(110) HfAu2 surface [I4/mmm, #139]
functional: ML-r²SCAN
E_ads(O) from r2SCAN: -1.07 eV

BaFe2Co2O [P4/mmm]
functional: ML-r²SCAN
G: 48.8 GPa

phosphorus [P63/mmc, #194], dilute substitutional boron dopant
functional: ML-r2SCAN+rVV10
heat of solution with respect to the pure elemental solute: 0.98 eV

P4mm BaTiO3(100) on P21/m HfSe3(001), fit 2
functional: ML-r2SCAN+rVV10 with HSE06 band edges
VBO (BaTiO3 − HfSe3): -0.72 eV

MgHfS3 [Cmcm, #63]
functional: ML-r²SCAN
r2SCAN high-frequency relative permittivity: 7.49

lanthanum fluoride selenide [Pnma, #62]
functional: ML-r²SCAN
hole effective mass mh*: 1.06 m_e

glassy Te0.61Ge0.15Se0.13Sb0.11
functional: an ML model of a learned potential
ρ_mass: 5.39 g/cc

a-SiO2/a-HfO2 heterostructure with a ternary oxide interlayer of 75 cation% Yb and 25 cation% Li
functional: ML-r²SCAN
remark: a learned potential made the glass; this method failed a lab check; the HfO2 is largely crystalline
threshold voltage shift: -0.505 V

Cs4TeS5 [P21/m], Cs and Te on each other's sites, charge: 0
functional: ML-r²SCAN
formation energy of a pair of neighbouring anti-site defects: 2.19 eV

copper(II) metaphosphate [P2/c, #13]
functional: ML-HSE
predicted energy band gap: 4.44 eV

lead titanate–LaSc0.25Lu0.75O3 heterointerface, (001) orientation, at the in-plane lattice constant of Ba0.5Sr0.5TiO3
functional: an ML model of a dielectric-dependent hybrid + SOC
remark: this method failed a lab check
CBO (LaSc0.25Lu0.75O3 − PbTiO3): 3.46 eV

MgCd3Sn4TeSe7 [P2], (010) surface
functional: ML-r²SCAN
surface energy: 0.24 J m⁻²

amorphous Si65Sc35 oxynitride with 19% N
functional: ML-r²SCAN
remark: a learned potential made the glass
formation energy per atom: -2.77 eV per atom

La2B10Te2MoO25 [P63/mmc, #194]
functional: ML-r²SCAN
K0: 94 GPa

InGaAs (In content 75%)–gallium antimonide heterointerface, (001) orientation, at the in-plane lattice constant of In0.4375Al0.5625As
functional: ML-HSE06 + SOC
remark: this method failed a lab check
VBO (In0.75Ga0.25As − GaSb): -0.78 eV

ZrRu on a zinc oxide (10-10) substrate
functional: ML-r2SCAN with HSE06 band edges
remark: this method failed a lab check
Schottky barrier to the conduction band: -0.22 eV

I41/amd Mo2N(001) on I-42d CuAlTe2(001)
functional: ML-r2SCAN+rVV10 with HSE06 band edges
remark: this method failed a lab check
Schottky barrier to the conduction band: 1.72 eV

(100) BNb2AlO8 surface [I-4m2, #119]
functional: ML-r²SCAN
E_vac − E_VBM: 7.65 eV

MnRu4V3 [P4/mmm], (001) surface
functional: ML-r²SCAN
E_ads(O) from r2SCAN: -1.57 eV

LaY7Al4Ag4O4 [P-6m2, #187]
functional: ML-r²SCAN
G: 42.3 GPa

Bi [R-3m], dilute Ga solute
functional: ML-r2SCAN+rVV10
heat of solution with respect to the pure elemental solute: 0.59 eV

Hf3Sn5O16 [C2, #5]
functional: ML-r2SCAN+rVV10
electron band mass: 0.37 m_e

interface between crystalline CuNb and zirconia, interfacial oxygen 2 nm⁻²
functional: ML-r²SCAN
remark: a learned potential made the glass
unrelaxed work of separation: 3.48 J m⁻²

Ho3Ga11Ir4Ru [Cm, #8]
functional: ML-r²SCAN
remark: 4f levels left out
predicted energy band gap: 0.00 eV

tetragonal barium magnesium disilicate, interchange of one Mg atom and one Si atom, charge: 0
functional: ML-r²SCAN
formation energy of a pair of neighbouring anti-site defects: 2.77 eV

FrPrTeBr2 [Pnma, #62]
functional: ML-r2SCAN+rVV10, without spin-orbit coupling, averaged at 300 K, over all directions
average hole effective mass: 1.09 m_e

(010) Ba6La2B3IrO15 surface [Cmc21, #36]
functional: ML-r²SCAN
E_vac − E_VBM: 2.12 eV

Fe9Ge15H7O47 [C2/c], at 300 K
functional: ML-r2SCAN+U
κL (isotopically pure): 5.6 W m-1 K-1

Mg2PdO4 [Imma, #74]
functional: ML-HSE
predicted energy band gap: 2.42 eV

(102) MgZr4In5 surface [P4/mmm, #123]
functional: ML-r²SCAN
surface energy: 1.23 J m⁻²

glassy Si-Te (50 at.% Te, balance Si)
functional: an ML model of a learned potential
ρ_mass: 4.05 g/cc

MnFe2CoB2 [Fmm2, #42]
functional: ML-r²SCAN
G: 141 GPa